Output of a DFT surrogate for materials that may not exist (not simulated directly):

SrMgO2 (P3_121, No. 152); ML-r²SCAN0, of the electrons alone, at long wavelengths; refractive index n 1.70
Li3Cu3Sb2Te8 (P1, No. 1); ML-hybrid DFT (HSE06); refractive index n 3.27
MnCN2 (P63/mmc); ML-r²SCANh, of the electrons alone, at long wavelengths; refractive index n 2.12
SrCa2CdO4 (Cmmm, No. 65); ML-PBE0, of the electrons alone, at long wavelengths; refractive index n 1.91